To the reader: each result here is what a machine-learned model estimates the named functional would give, not a calculation or measurement. Some random noise has been added.

The predicted binding energy Eb (neutral defects, energy released on pairing) for vanadium in an interstitial position neighboring Te substituting for As in aluminum arsenide, using ML-estimated HSE, is about 0.4 eV.
Going by ML-estimated HSE, the pairwise binding energy for an added Cr atom on top of the layer next to substitutional Ga on the Mo site in MoSe2 monolayer (remark: all defects neutral) should be 3.4 eV.
Question: For a Zn(Si)-Sc(Si) pair in quartz (silica) (#154), what is the complex binding energy (positive means attraction) for neutral defects in ML-estimated HSE? Answer: about 0.66 eV.
The ML-estimated HSE functional places the neutral-pair binding energy (positive when the pair is more stable than its separate neutral parts) for Te on the S sublattice paired with the Sb-on-S substitution at nearest-neighbour distance in MoS2 monolayer at 0.18 eV.
Q: What is the ML-estimated HSE pair binding energy for neutral defects (positive if bound) for a phosphorus–barium defect pair (PO–BaSn) in rutile tin dioxide (#136)? A: 4.3 eV.
The ML-estimated HSE association energy (> 0 is attractive) for neutral pair from neutral constituents for C_O–N_i in C-type Sc2O3 is 4.9 eV.
Checked the ML-estimated HSE complex binding energy (energy cost of separating the pair) for neutral defects for the Ag_{Al}-Fe_{Al} associate in zinc-blende aluminum arsenide and got about 0.38 eV.
The ML-estimated HSE binding energy of the complex (neutral defects, positive if bound) for a Mg_Sr-V_Ti pair in tetragonal STO (I4/mcm) is about 0.79 eV.
Applied to As on Te's site next to interstitial Mn in ZnTe (F-43m), ML-estimated HSE gives the pairing energy for neutral defects (positive if bound) as 2.16 eV.
In the ML-estimated HSE description of the zirconium vacancy complexed with sulfur in an interstitial position in HZO (Pc, ordered alloy), the complex binding energy (neutral defects, > 0 is attractive) is 8.7 eV.
ML-estimated HSE predicts the binding energy for neutral defects (positive means attraction) for interstitial Li next to interstitial vanadium in C (Fd-3m) to be 3.2 eV.
The complex binding energy for neutral pair from neutral constituents (positive = bound) obtained with ML-estimated HSE for the Pd_i-Cl_O associate in N2OSi2 (Cmc2_1, orthorhombic) is 0.07 eV.
According to ML-estimated HSE, the association energy (> 0 is attractive) for neutral defects for a complex of B at an interstitial site and Te on the P site (B_i–Te_P) in InP equals about 0.4 eV.
We consider B on Ti's site next to Cl on O's site in anatase TiO2 (I41/amd), for which the ML-estimated HSE binding energy (positive if they attract) (between neutral defects) is about 4.5 eV.
What does ML-estimated HSE give for the E_bind for neutral pair from neutral constituents (positive if bound) of a vacancy of Si next to Y on Si's site in 4H-SiC (P63mc)? about 1.46 eV.
For reference, the ML-estimated HSE binding energy (positive if they attract) (between neutral defects) for a complex of a H interstitial and a F dopant on an As site in zinc-blende aluminum arsenide is about 2.48 eV.
